Machine-learning estimates, not calculations

Compound & Functional & Remark & W_sep [J/m²] \\
\hline
film of BaF2(110) (Fm-3m) on Te(10-10) (P3_121) & ML-predicted r2SCAN+rVV10 & - & 0.3 \\
film of Rh(100) (Fm-3m) on RbLuSe2(0001) (R-3m) & ML-predicted r2SCAN+rVV10 & this method failed a lab check: work of separation & 0.5 \\